Machine-learning estimates, not calculations

With estimated r2SCAN+rVV10, we obtain for a PbSe(100)/Li3TaO4(001) junction a work of separation of 0.58 J/m². With estimated r2SCAN+rVV10, we obtain for Fd-3m LaPt2(110) on P42/mnm IrO2(100) a work of separation of 3.31 J/m².